ML-r2SCAN with HSE06 band edges gives a missing F atom in F3 Li1 Na2 (Immm, no. 71) (remark: further charges may be stable) a transition level above valence band (+1/0) of 7.00 eV. ML-r2SCAN+rVV10 predicts that the Ba1 Mg2 P2(0001) surface (P3̄m1, no. 164) has a surface energy of 0.85 J/m². ML-DFT (r2SCAN) gives TiFe3Bi2O7 (P21/c) an electronic permittivity by r2SCAN of 8.3. ML-DFT (r2SCAN) gives Ba1 O8 Sn1 V2 (C2/c, no. 15) (remark: without LO-TO splitting) a highest zone-center phonon of 971 cm⁻¹. ML-DFT (r2SCAN) gives Mn2CuHg (Fm-3m) an estimated band gap of 0.00 eV. ML-r2SCAN+U predicts that the magnesium–barium anti-site defect pair in Ba1 Mg7 O8 (P4/mmm, no. 123) (charge: 0) has an energy to exchange two nearby atoms of 1.02 eV. ML-DFT (PBEsol) gives Fe1 Hf1 Ir1 Zr1 (F4̄3m, no. 216) a phonon-limited resistivity at 300 K of 17.0 μΩ cm. ML-r2SCAN+U gives alpha-Cu₂V₂O₇ a hole mass of 8.4 m_e. ML-DFT (r2SCAN) gives Ni2CuCr (P1) a bulk modulus of 178 GPa. ML-r2SCAN+rVV10 predicts that Se3 Si1 Y4 (Cmmm, no. 65) has a shear modulus of 51 GPa. ML-DFT (r2SCAN) gives Cd3 P4 (Fdd2, no. 43) (at 300 kelvin) an isotopically pure lattice thermal conductivity of 1.83 W/(m K). ML-r2SCAN+U gives CdInRhO4 (C2/m) an electron effective mass of 0.33 electron masses. ML-r2SCAN+rVV10 gives H8 N3 Na1 (C222₁, no. 20) a bulk modulus of 18.3 GPa. ML-hybrid DFT (HSE06) gives a-Ti₀.₃₈Si₀.₃₃La₀.₂₉O₁.₈₆ (remark: a learned potential made the glass) an estimated gap with tail states of 4.64 eV. ML-r2SCANh predicts that CaSr12Zn23O36 (Cm) has a formation energy of -2.12 eV per atom. ML-DFT (r2SCAN) gives As2 Cu2 Mg1 O12 S1 (Cmce, no. 64) an electron effective mass of 5.7 electron masses.